Surrogate-model predictions

According to surrogate HSE06, a single Si atom replacing Al paired with substitutional Lu on the Al site at nearest-neighbour distance in α-Al2O3 (remark: shallow levels aren't counted) has a transition level for -1/-3 relative to the VBM of 7.68 eV.

According to estimated r2SCAN, the interstitial Mn atom carrying total charge 0 in MgO (rock-salt) has a migration enthalpy of 0.24 eV.

At the surrogate HSE06 level, As substituting for Si with one Zr atom in place of a host Si atom as its nearest neighbour in 4H-SiC in P63mc shows a pair binding energy at total charge +1 of 0.01 eV.

At the ML-HSE06 level, substitutional magnesium on the silicon sublattice paired with a niobium atom occupying a silicon site in low quartz (SiO2) (remark: shallow levels aren't counted) shows a thermodynamic -1/-2 level above the valence band of 6.7 eV.

According to surrogate HSE06, the Te_Si-Y_Si complex in c-Si (remark: shallow levels aren't counted) has a ε(+1/0) measured down from the conduction band edge of 0.05 eV.

According to surrogate HSE06, a nearest-neighbor pair of a vacant hafnium site and iron in place of one zirconium atom in HfZrO4 in Pc (an ordered alloy) has an energy lowering upon pairing, Fe_Zr(-2) + v_Hf(-4) → Fe_Zr–v_Hf(-6) of -0.9 eV.

At the surrogate HSE06 level, the Al_Ga substitutional defect immediately neighbouring a single Zr atom replacing Ga in zinc-blende GaSb shows a fixed-charge binding energy for Al_Ga(0) + Zr_Ga(+1) → Al_Ga–Zr_Ga(+1) of 0 eV.

According to surrogate HSE06, Cd on the Zn sublattice immediately neighbouring one Sn atom in place of a host Zn atom in wurtzite ZnO has a fixed-charge binding energy for Cd_Zn(0) + Sn_Zn(+2) → Cd_Zn–Sn_Zn(+2) of 0.12 eV.